Estimated by a model fitted to DFT

film of MoTe2 (001) [P21/m] on BaGeF6 (11-20) [R-3m]
functional: estimated r²SCAN+rVV10
remark: this method failed a lab check: work of separation
work per unit area to separate the interface into two free surfaces: 0.2 J m-2

Fm-3m ScS(100) on Pcca BiGaO3(001)
functional: estimated r²SCAN+rVV10
remark: this method failed a lab check: work of separation
work per unit area to separate the interface into two free surfaces: 1.3 J m-2

P-3m1 PdTe2(0001) on C2/m Nb2Se(001)
functional: estimated r²SCAN+rVV10
work per unit area to separate the interface into two free surfaces: 0.8 J m-2

P-6m2 TaN(10-10) on Cmcm LaRh(010)
functional: estimated r²SCAN+rVV10
work per unit area to separate the interface into two free surfaces: 2 J m-2